# Surrogate-model predictions

1. Cd₂O₃Sr in R3̄m: ML-r2SCAN meta-GGA r2SCAN-calculated ε_inf 4.73
2. Li₂O₁₁V₄ in C2/m: ML-r2SCAN meta-GGA r2SCAN-calculated ε_inf 5.17
3. Ir₂Na₂PtS₆ in C2/m: ML-HSE06 hybrid DFT high-frequency dielectric constant 7.92
4. BaHf(AsO4)2 in C2/m: ML-r2SCAN meta-GGA high-frequency dielectric constant 3.04